Estimated by a model fitted to DFT

Q: What does estimated HSE06 give for substitutional Cl on the C site and interstitial Li on neighbouring sites in 4H-SiC?
A: The binding energy (positive if they attract) (Cl_C(0) + Li_i(+1) → Cl_C–Li_i(+1)) is 1.08 eV.

Q: What does ML-HSE06 give for the V_Se-Li_i complex in 2H-WSe2 (space group P63/mmc)?
A: The binding energy (positive if they attract) (Fermi level at the valence band's top) is 0.3 eV.

Q: What does ML-HSE06 give for Ba on the Hf site beside B on the Hf site in monoclinic HfO2?
A: The binding energy evaluated at the host's own trapped hole's level is 0.99 eV.

Task: estimate the ML-estimated HSE06 result for a Cl_N substitution next to Sc substituting for Ga in wurtzite GaN.
Answer: stabilization energy of the pair in Cl_N(0) + Sc_Ga(0) → Cl_N–Sc_Ga(0) 0.26 eV